Rough figures, taken from calculations and perturbed at random

monoclinic HfO2, Nb at a Hf site next to Y replacing a Hf atom | approximate HSE06 | ε(-1/-2) above the valence band maximum 4.43 eV